Surrogate-model predictions

crystal, symmetry, case, method, result
GeO2, P3121, "C(i)^0, α-quartz", ML-estimated HSE06, migration enthalpy 2.21 eV
anatase TiO2, -, +2 state of interstitially diffusing Cr, estimated r2SCAN, migration barrier 1.01 eV
Sc2O3, Ia-3, "interstitial Pd atom, q = 0, bixbyite", ML-estimated HSE06, long-range migration barrier 0.79 eV
NiSi, Pnma, "Mo hopping via vacancies, orthorhombic, on Si's site, paired with a vacancy of Si", ML-estimated r2SCAN, long-range migration barrier 1.75 eV
Ge, -, "Lu_Ge bound to a nearest-neighbour Ge vacancy in charge state -1, diamond-cubic", estimated r2SCAN, energy barrier for diffusion (excluding formation) 1.79 eV
ZrO2, P21/c, "migration of interstitial Ti, monoclinic, charge +1", estimated r2SCAN, migration energy 2.72 eV
zinc-blende CdTe, -, interstitial Ti atom [0], surrogate r2SCAN, kinetic barrier to long-range diffusion 0.89 eV
Ga2O3, C2/m, "interstitial Ar atom, q = +2, β-phase", ML-r2SCAN, energy barrier for diffusion (excluding formation) 0.86 eV
garnet Y3Al5O12, -, +3 state of As in interstitial configuration, ML-estimated r2SCAN, long-range migration barrier 1.13 eV
YOF, R-3m, "interstitial N atom in charge state +1, rhombohedral", ML-estimated r2SCAN, migration barrier 1.45 eV
Si2N2O, Cmc21, "interstitial Al diffusion, orthorhombic, charge 0", estimated r2SCAN, rate-limiting migration barrier 1.04 eV
SrTiO3, I4/mcm, "interstitial Cd diffusion, tetragonal, charge +2", ML-predicted r2SCAN, long-range migration barrier 1.03 eV
SnO, P4/nmm, "Si_int, q = +4, tetragonal", surrogate r2SCAN, kinetic barrier to long-range diffusion 1.48 eV
CaF2, -, "Br interstitial in charge state +3, fluorite-type", ML-r2SCAN, activation energy for migration 1.83 eV
BeO, P63mc, "vanadium migration by the interstitial mechanism, wurtzite, charge +1", estimated HSE06 hybrid DFT, migration barrier 1.84 eV
GaAs, F-43m, "F_As–V_As complex in the -1 charge state, zinc-blende", ML-estimated r2SCAN, migration energy 2.58 eV